Rough figures, taken from calculations and perturbed at random.

The p-SBH for WGe2 on a 6H-SiC(000-1) substrate (remark: this method failed its lab check), according to approximate r2SCAN with HSE06 band edges, is 1.53 eV.
At the approximate r2SCAN+rVV10 with HSE06 band edges level, the valence band offset Ev(Bi2Te3) − Ev(In2Se3-tet) for a vertical In2Se3-tet/Bi2Te3 heterostructure of monolayers (remark: this method failed a lab check: barrier for holes) is -0.52 eV.
Within the approximate PBE0 approximation, the metastable (0/-1) defect level above the top of the valence band for Sn on Al's site in wurtzite AlN (P63mc) takes the value about 4.67 eV.
The entry for the Mg_Si–F_C pair in 4H-SiC (P63mc) records the approximate HSE06 complex binding energy (energy released on pairing) for F_C[+1] + Mg_Si[-2] → (F_C–Mg_Si)[-1] as 2.48 eV.
For Bi in Ag at 500 K, the approximate r2SCAN E_seg,min is -0.5 eV.
For the Y_Zr–Ga_Hf pair in HfZrO4 (Pc, chemically ordered alloy) (remark: the host may rearrange around Ga_Hf–Y_Zr(+1)), the (+1/0) defect level above the top of the valence band expected from approximate r2SCAN is about 0.25 eV.
Checked the approximate r2SCAN+rVV10 Wad (unrelaxed) for a Td-MoTe2 contact to PtSe2 monolayer and got about 0.23 J m⁻².
System: migration of the N_P–V_P pair in InP (F-43m, zinc-blende, 1+ charge state); functional: approximate r2SCAN; migration barrier in all three dimensions: about 2.74 eV.
Approximate HSE06 predicts the complex binding energy (energy released on pairing) for neutral defects for the H_i–Sc_Mg pair in rock-salt MgO to be 3.30 eV.
The approximate r2SCAN value of the energy of segregation per defect for the P-segregated Σ5(310) boundary in Ir (interstitial position 1) is about -2.74 eV.
Note that the approximate HSE06 metastable (+1/0) defect level below the bottom of the conduction band for the In_Ga–C_N pair in wurtzite GaN (P63mc) is 2.95 eV.
